The ML-estimated second-order elastic constant C11 of Fe$_{0.48}$Mn$_{0.52}$ (Fm$\bar{3}$m) equals 190 GPa.

The ML-estimated second-order elastic constant C11 of Tm2Al4NiSn2 equals 136 GPa.